Sr3Pd2Al (space group Cmmm) by ML-r²SCAN -> C33 57 GPa
La2Co3CuGe4 (space group P-4m2) by ML-r²SCAN -> C33 156 GPa
Y2Ru2In (space group Immm) by ML-r²SCAN -> C33 144 GPa
NiIn$_{5}$MnMg$_{9}$ (space group #47) by ML-r²SCAN -> C33 84 GPa
Nb2Rh9Cu (space group P4/mmm) by ML-r²SCAN -> C33 375 GPa
Nb$_{5}$GaCo$_{6}$Ca (space group #187) by ML-r²SCAN -> C33 194 GPa
Pd$_{2}$Mo$_{6}$As (space group #12) by ML-r²SCAN+rVV10 -> C33 348 GPa
Bi$_{2}$TlPrTe$_{3}$Se$_{2}$ (space group #166) by ML-r²SCAN+rVV10 -> C33 40 GPa